Machine-learning estimates, not calculations

Fd-3m NdPt2(111) on P-62m Pd2Si(0001) was studied in ML-r2SCAN+rVV10, where its work of separation equals 3.1 J/m².
P63/mmc Lu(10-10) on Fm-3m Co2MnAl(100) was studied in ML-r2SCAN+rVV10, where its work of separation equals 3.85 J/m².